# Values estimated by a neural network for real and hypothetical materials

formula	method	unrelaxed interfacial cleavage energy [J m-2]
1L-antimonene/HfTe₂	ML-r2SCAN+rVV10	0.22
1L-α-In₂Se₃ (tetrahedral In down)/Bi(0001)	ML-r2SCAN+rVV10	0.24
1L-phosphorene/ZrTe₂	ML-r2SCAN+rVV10	0.28
1L-WS₂/Cu(111)	ML-r2SCAN+rVV10	0.83
1L-SnSe₂/Cu(110)	ML-r2SCAN+rVV10	3.69
1L-WSi₂N₄/NbSe₂	ML-r2SCAN+rVV10	0.31
1L-HfS₂/Ir(100)	ML-r2SCAN+rVV10	2.03
1L-WSSe (S side down)/Cu(110)	ML-r2SCAN+rVV10	1.00